Estimated by a model fitted to DFT

[ML-predicted r2SCAN+rVV10] CoSi(111) [P213] on a B6As(0001) [R-3m] substrate (remark: this method failed a lab check: work of separation): interfacial work of separation = 3.81 J m⁻²
[ML-predicted r2SCAN+rVV10] Fm-3m Co(110) on Pm-3m SmRh(100): interfacial work of separation = 4.13 J m⁻²